Machine-learning estimates for real and hypothetical materials (not calculations)

At the ML-r²SCAN level, rhombohedral PdSnAl$_2$ (R$\bar{3}$m, No. 166) shows an interband imaginary permittivity ε″ at 1 eV of 33.4. At the ML-r²SCAN level, Zr4Rh3Ag (Imm2) shows an interband imaginary permittivity ε″ at 1 eV of 38.6.